formula, space group, case, method, remark, result
MgGeAs2, I-42d, "As vacancy, in the growth that favours it most", ML-r²SCAN with HSE06 band edges, further charges may be stable, formation energy with the Fermi level at midgap 2.18 eV
rhombohedral HgNF₆, R3̄, -, ML-r²SCAN, -, high-frequency dielectric constant 2.98
Sr3PdZn2, Pnma, -, ML-r²SCAN, -, bulk modulus B 27.3 GPa
trigonal CdMgZnF₆, P3̄1c, calculated at 300 K, ML-r²SCAN, -, lattice thermal conductivity κ_pure of isotopically pure material 4.3 W/mK
Bi2O2(SO4), C2/c, Er on Bi's site, "an ML model of the study of a defect (r²SCAN, against HSE06's band edges)", further charges may be stable, "defect formation energy (DFE) with E_F at the center of the band gap, under defect-favoring growth conditions 0.34 eV"
hexagonal ZrNb₃S₆, P6₃22, "v_Nb⁰, Nb-rich chemical potentials", ML-r²SCAN, -, defect formation energy 4.36 eV
rhombohedral Sr₂Zr₃N₄, R3m, -, ML-r²SCAN, -, bulk modulus B 124 GPa
orthorhombic CrVN₂, Pmc2₁, -, ML-r²SCAN, -, estimated energy band gap 0.00 eV
SrNb2O6, C2/m, -, ML-r²SCAN, -, bulk modulus B 96 GPa
monoclinic Fe₅Bi₅S₉O₆, C2/m, -, ML-r²SCAN+rVV10, -, heat of formation -0.87 eV atom⁻¹
DyInI3Cl, P21/c, -, ML-r²SCAN+rVV10, -, effective mass (holes) 1.32 m0
ZrCu₅/AlAs (001), -, -, ML-r²SCAN with HSE06 band edges, this method failed a lab check, n-SBH 0.72 eV
ScPO4, I41/amd, interstitial H, "an ML model of the study of a defect (r²SCAN, against HSE06's band edges)", further charges may be stable, "defect formation energy (DFE) with E_F at the center of the band gap, under defect-favoring growth conditions 1.67 eV"
tetragonal ordered Sn₀.₂₅Ge₀.₅Si₀.₂₅, I4̄2d, -, ML-HSE06, -, high-frequency dielectric constant 15.1
amorphous Si₀.₆Mg₀.₃₄Ti₀.₀₆O₁.₁₈₇N₀.₃₁₅, -, -, ML-r²SCAN, a learned potential made the glass, estimated band gap including tail states 2.57 eV
VSi on amorphous HfSiO4, -, -, ML-r²SCAN, a learned potential made the glass; this method failed a lab check, effective workfunction Φ_eff 4.39 eV
monoclinic Bi₃Mn₂SbSeTe₇(311̄), Cm, -, ML-r²SCAN+rVV10, -, E_surf 0.42 J/m^2
tetragonal Ca₂La₂Ru(221), P4/mmm, -, ML-r²SCAN, -, E_surf 0.63 J/m^2
monoclinic MnSn₅Se₆, C2/m, -, ML-DD-RSH-CAM with spin-orbit coupling, -, estimated energy band gap 0.25 eV
triclinic AlIn₇Ni₃₆P₁₆, P1, -, ML-r²SCAN, -, bulk modulus B 165 GPa
amorphous Ta49Al47Y4 oxynitride with 33% N, -, -, an ML model of a learned potential, -, dens. 5.99 g/cm^3
CNd4Te3, Cmmm, -, ML-r²SCAN, -, bulk modulus B 64 GPa
tetragonal TiPd(001), P4/nmm, -, ML-RPBE, -, CO adsorption energy (RPBE) -0.74 eV
MgPtMoO6, P42nm, "O migration by the vacancy mechanism, charge: -2, path: the easiest", ML-r²SCAN on a learned potential's paths, -, migration barrier E_m 1.25 eV
LuMg2N2, P-3m1, -, ML-r²SCAN+rVV10, -, shear modulus of elasticity 76 GPa
WRh2Pd, I4/mmm, (112) surface, an ML model of the study of adsorption in HSE06 (starting from r²SCAN's structures), -, HSE06 adsorption energy of OH -0.83 eV
monoclinic Ge₂As₂Te₅, Cm, C_As, ML-r²SCAN+rVV10 with HSE06 band edges, further charges may be stable, acceptor ionization energy (0/-1) 0.00 eV
tetragonal Si₄SnGeTe₁₀(001), I4/mmm, -, ML-r²SCAN+rVV10, -, E_surf 0.16 J/m^2
amorphous (BaO)₀.₉₁₉(Nb₂O₅)₀.₀₈₁, -, -, ML-r²SCAN, a learned potential made the glass, ε_s 17.3
Ga2SiN3, P31m, (0001) surface, ML-r²SCAN, -, E_surf 1.65 J/m^2
orthorhombic K₄ZnMo₃O₁₂(001), P2₁2₁2₁, -, ML-r²SCAN, -, ionisation energy 6.24 eV
orthorhombic Lu₃LaSb₂, Immm, -, ML-r²SCAN+rVV10, -, plasma energy ħω_p 3.24 eV